Output of a DFT surrogate for real and hypothetical materials (not calculations)

Calculations on interstitial vanadium diffusion in vanadium germanide V5Ge3 in No. 193 (path: the easiest) with ML-r2SCAN on a learned potential's paths yield a migration barrier of 0.66 eV. With ML-HSE06 + spin-orbit coupling, we obtain for an InxAl1−xP (x = 0.25)/InxAl1−xAs (x = 0.8125) heterostructure (substrate: MgS0.9375Te0.0625(110)) (remark: this method failed a lab check) an electron barrier from the first layer into the second of -0.34 eV. Calculations on SrScPd2 in P4/mmm with ML-DFT-r2SCAN yield a plasma frequency of 5.07 eV. Calculations on Rh (001) on PtSi (111) (MnP type) with ML-r2SCAN+rVV10 (remark: this method failed a lab check) yield a work of separation of 4.27 J/m². With ML-DFT-r2SCAN, we obtain for a (101) slab of Ti6O3PtIn2 in No. 131 a surface energy of 1.43 J/m2. Calculations on PdBi2/1L-PdSe2 with ML-r2SCAN+rVV10 yield a unrelaxed work of separation of 0.44 J/m². With an ML model of a learned potential, we obtain for Ge34S41Sb9Si16 glass a density of 3.22 g/cm³. Calculations on a (021) slab of P4S3 in No. 62 with ML-r2SCAN+rVV10 yield a surface energy of 0.14 J/m2.